Properties predicted by machine learning for known or invented materials

## interface of Ga0.5625In0.4375As with Ga0.125In0.875P, coherently strained to (001)-oriented In0.25Al0.75As
ML-HSE06 with spin–orbit coupling results
remark: this method failed a lab check
conduction band step from In0.4375Ga0.5625As to In0.875Ga0.125P: 0.27 eV